| formula | functional | remark | result |
|---|---|---|---|
| BaSnO3/LaScO3 on SrTiO3(001) | an ML model of a dielectric-dependent hybrid + SOC | this method failed a lab check | hole barrier from the first layer into the second -0.78 eV |
| Zr3Ir on InGaAs2(001) | ML-r²SCAN with HSE06 band edges | this method failed a lab check | electron barrier -0.19 eV |